Compound; System; Method; Enthalpy of solution from the pure element [eV]
body-centered cubic strontium; Mg at infinite dilution; ML-DFT (r2SCAN); 0.44